Estimates from a network trained on simulations

Formula & Space group & System & Theory & Remark & Result \\
\hline
R$\bar{3}$m Ba$_2$NF(10$\bar{1}$4) on Fm$\bar{3}$m MgO(100) & - & - & ML-r²SCAN+rVV10 with HSE06 band edges & - & E$_v$(Ba$_2$NF) - E$_v$(MgO) 2.40 eV \\
Fm$\bar{3}$m SrS(100) grown on P4$_2$/mnm TiO$_2$(110) & - & - & ML-r²SCAN+rVV10 & this method failed a lab check & separation work 0.53 J/m^2 \\
Ca3Co(CO)3 & P63/m & Ca vacancy, in the growth that favours it most & ML-r²SCAN with HSE06 band edges & further charges may be stable & formation energy ΔE$_f$ with the Fermi level at the center of the bandgap 1.97 eV \\
ordered Ag$_2$Te$_{0.5}$S$_{2.5}$ & I4/m & (121) surface & ML-DFT-r2SCAN & - & surface formation energy 0.33 J/m^2 \\
V$_2$OBr$_3$ & P2$_1$/m & - & ML-r²SCAN+U & - & enthalpy of formation -1.50 eV atom⁻¹ \\
Ca$_3$Mg$_2$RuO$_3$ & P4/mmm & - & ML-r²SCAN+rVV10 & - & enthalpy of formation -2.10 eV atom⁻¹ \\
amorphous Si51Mg37Ti12 oxide & - & - & ML-DFT-r2SCAN & a learned potential made the glass & ΔE$_f$ -2.95 eV atom⁻¹ \\
LiSc(IO$_3$)$_4$ & P$\bar{1}$ & (010) surface & ML-DFT-r2SCAN & - & surface formation energy 0.38 J/m^2 \\